Source of all values: a machine-learned model estimating the named method's output, not calculations or measurements. Some random noise has been added.

When Rh (001) on HfO2 (001) (tetragonal zirconia type) with manganese impurities at 4.7e14 cm⁻² trapped beneath the film (remark: this method failed a lab check: a work of adhesion's change between two substrates) is treated with ML-predicted r2SCAN+rVV10, the relaxed separation energy per unit area is 2.1 J m⁻².
In the ML-predicted HSE06 description of a pair made of a substitutional Br dopant and a substitutional Ni dopant (Br(Ge)–Ni(Ge)) in Ge, the binding energy Eb for neutral pair from neutral constituents (positive = bound) is 1.7 eV.
Checked the ML-predicted HSE06 pair binding energy (neutral defects, energy cost of separating the pair) for the complex formed by Ni at an interstitial site and Sc at an interstitial site in Si-I and got 1.2 eV.
For the Sb_Se substitutional defect as a nearest neighbour of a vacant Se site in ML WSe2, ML-predicted HSE06 gives the association energy (energy released on pairing, with all species neutral) as 0.4 eV.
For a Ta–Cr defect pair (TaGa–CrZn) in InGaZnO4 (#10, ordered alloy phase), we find the ML-predicted HSE06 binding energy (positive if they attract) (between neutral defects) to be about -0.16 eV.
ML-predicted r²SCAN puts the work of separation (relaxed separated slabs minus the joined interface, per unit area, with the impurity on its preferred side) for the Ni (111)/zircon-type ZrSiO4 (101) interface with a sheet density of 1.0e15 oxygen atoms per cm² (remark: not checked against measurements) at 0.5 J m⁻².
